Calculated results with some random noise added

corundum (Al2O3), Ti in place of one Al atom by approximate HSE06 → 0/-1 thermodynamic level (from VBM) 6 eV